Estimates, from a fitted model

I6Pb5Se2 -> ML-estimated melting point: 704 K
The ML-estimated fusion temperature of SiPt3 is of order 1300 K.
Example 2.3. Cu2Ag has an ML-estimated melting point of 1141 K.